A fitted model's guesses (not first-principles results):

bilayer CrSe2 by ML-r2SCAN+rVV10 (remark: this method failed a lab check) => reversible work of separation per unit interface area 0.44 J m⁻²
YNi6Ga4 [P-6m2] by ML-r2SCAN => intraband plasma frequency 3.5 eV
Sr2MnNiB2 [P1, No. 1] by ML-r2SCAN+rVV10 => intraband plasma frequency 1.9 eV
amorphous AsTe (atomic ratio As:Te = 21:79) by an ML model of a learned potential => mass density 5.7 g/cm³
TiIrSbO6 [P-1, No. 2] by ML-r2SCANh (remark: without LO-TO splitting) => highest-frequency Γ mode without LO–TO splitting 774 cm⁻¹
CdSiAsP [Aem2, No. 39], cadmium vacancy (V_Cd) by ML-DD-RSH-CAM (remark: further charges may be stable) => donor level (+/0) above E_v 0.1 eV
RbAlS2 [I-42d], (100) surface by ML-r2SCAN => surface energy σ 0.5 J m⁻²
Eu3Rh2H12 [P-3m1, No. 164] by ML-r2SCAN => incompressibility 52 GPa
LiLa7Ni8O16(O2)8 [P1] by ML-r2SCAN+U => E_form -1.7 eV atom⁻¹
Na2MgI4 [C2/m, No. 12], (100) face by ML-r2SCAN+rVV10 => valence band maximum below the vacuum level 6.7 eV
Sc3Ga5NiSb3Rh2 [Cmme, No. 67], Rh–Ni antisite pair, charge: 0 by ML-r2SCAN => formation energy of a close antisite pair 0.2 eV
ordered SnSe0.5S0.5 [Pmc2_1, No. 26], temperature: 300 by ML-r2SCAN+rVV10 => isotropic average of the lattice thermal conductivity tensor at 300 K without isotopic disorder (phonon Boltzmann equation, r2SCAN meta-GGA) 1.9 W/m-K